| Formula | Symmetry | System | Theory | Site-exchange energy for two neighboring atoms [eV] |
|---|---|---|---|---|
| Pd3Ga | I4/mcm | Ga and Pd on each other's sites, charge: 0 | ML-r2SCAN | 1.32 |
| Pb2Sb2Si2O9 | Ama2, orthorhombic | Sb–Si antisite pair, charge: 0 | ML-r2SCAN | 2.38 |
| Ni4Pt5 | I4/mmm, tetragonal | Pt–Ni antisite pair, charge: 0 | ML-r2SCAN | 0.13 |
| AgBe2AlTe4 | I-42m | Be and Ag on each other's sites, charge: 0 | ML-r2SCAN+rVV10 | 0.07 |
| Pt2Pd3 | P6/mmm, hexagonal | Pd–Pt antisite pair, charge: 0 | ML-r2SCAN | 0.09 |
| Sr3VSb3 | Pnma, orthorhombic | Sr–V antisite pair, charge: 0 | ML-r2SCAN | 2.07 |
| La3NiInS7 | P63 | In and Ni on each other's sites, charge: 0 | ML-r2SCAN | 1.30 |
| MgCaTe2 | P-4m2, tetragonal | Mg–Ca antisite pair, charge: 0 | ML-r2SCAN+rVV10 | -0.10 |